{"formula": "BaMnF5", "sg": "Immm", "xc": "ML-r2SCAN meta-GGA", "centroid of the phonon DOS [1/cm]": 246}